Estimated by a model fitted to DFT

[surrogate HSE06] h-BN [P63/mmc], C on N's site next to Ti on B's site: binding energy of the complex (p-type limit, E_F = E_v, energy cost of separating the pair) = -0.05 eV
[estimated HSE06] monoclinic HfO2 [P21/c], P on O's site next to interstitial N: binding energy of the complex (P_O••• + Nᵢ• -> (P_O-Nᵢ)••••, energy cost of separating the pair) = 2.66 eV